crystal  functional  remark  Schottky barrier Φn [eV]
VGe2/AlGaN2(000-1)  ML-r2SCAN with HSE06 band edges  this method failed a lab check  1.7
TaAl3/c-BN(001)  ML-r2SCAN with HSE06 band edges  this method failed a lab check  3.0
WB on GaN(10-10)  ML-r2SCAN with HSE06 band edges  this method failed a lab check  0.9
Ni3Sn4/Ge(110)  ML-r2SCAN with HSE06 band edges  this method failed a lab check  0.6
PdSn/4H-SiC(000-1)  ML-r2SCAN with HSE06 band edges  this method failed a lab check  1.4
Pt2Si/ZnO(10-10)  ML-r2SCAN with HSE06 band edges  this method failed a lab check  -0.1
ScSe on H-terminated diamond(111)  ML-r2SCAN with HSE06 band edges  this method failed a lab check  4.7
ZrNi3/SiGe(100)  ML-r2SCAN with HSE06 band edges  this method failed a lab check  0.5
WB/4H-SiC(0001)  ML-r2SCAN with HSE06 band edges  this method failed a lab check  1.4
MoP on Si(001)  ML-r2SCAN with HSE06 band edges  this method failed a lab check  0.5
Ag3Sb/Si(100)  ML-r2SCAN with HSE06 band edges  this method failed a lab check  0.6
Nb4N5 on BAs(001)  ML-r2SCAN with HSE06 band edges  this method failed a lab check  1.5
Hf2Au/AlGaN2(0001)  ML-r2SCAN with HSE06 band edges  this method failed a lab check  1.4
Na on AlN(0001)  ML-r2SCAN with HSE06 band edges  this method failed a lab check  1.7
VAu2/Ga2AsSb(110)  ML-r2SCAN with HSE06 band edges  this method failed a lab check  0.2
La4Rh3 on InGaAs2(110)  ML-r2SCAN with HSE06 band edges  this method failed a lab check  -0.2